Estimates from a network trained on simulations for materials that may not exist (not simulated directly).

We ran ML-r2SCAN+rVV10 shifted to the HSE06 gap on CaAs2Se4 [Cc] and found that its Δn(λ → ∞) is 0.28.
When KNaTeBr6 [P312] is calculated with ML-r2SCAN+rVV10 shifted to the HSE06 gap, the Δn(λ → ∞) is 0.0106.
We ran ML-r2SCAN+rVV10 shifted to the HSE06 gap on SiSeS4 [P2/m] and found that its Δn(λ → ∞) is 0.80.
We ran ML-r2SCAN+U shifted to the HSE06 gap on the lanthanum magnesium iron oxide La2MgFeO6 [P-1] and found that its Δn(λ → ∞) is 0.062.
When the iron molybdenum oxide Fe2MoO6 [P321] is calculated with ML-r2SCAN shifted to the HSE06 gap, the Δn(λ → ∞) is 0.062.
When K2MgO2 [I4cm] is calculated with ML-r2SCAN+U shifted to the HSE06 gap, the Δn(λ → ∞) is 0.0123.
We ran ML-r2SCAN+rVV10 shifted to the HSE06 gap on Cs5ClF4 [P6_3mc] and found that its Δn(λ → ∞) is 0.0038.
We ran ML-r2SCAN+U shifted to the HSE06 gap on Bi3B8MoF28 [P-1] and found that its Δn(λ → ∞) is 0.031.